Estimates, from a fitted model

ML-estimated lattice constant [Å]
RbTiCO5 (P63/mmc) 6.50
LiLuO2 (R-3m) 3.647
Ba₅Bi₈O₂₁Zn₄ (I4/m, no. 87) 9.57
C₄HgRb₂Sb₄ (R-3c, no. 167) 13.22
Ru₃Si₅Sn₂ (P4/mnc, no. 128) 6.181
Hf₅InSb₂ (I4/mcm, no. 140) 9.16
Ba₂O₆SrTe (Fm-3m, no. 225) 7.76
F₅KMn (P4/n, no. 85) 7.52
Co2Mo (P63/mmc) 4.741
I₃KMn (P6₃/mmc, no. 194) 7.73
Ti₀.₉₅V₀.₀₅O₂ (I4₁/amd, no. 141) 4.008
SrMgSi4O10 (P4/ncc) 8.64
Yb3Sn4 (R-3) 8.99
Zr5Mg41 (I4/m) 10.13
Ba₅Li₂O₁₅Te₃ (P6₃mc, no. 186) 6.46
huntite-type B₄Fe₃O₁₂Pr 9.58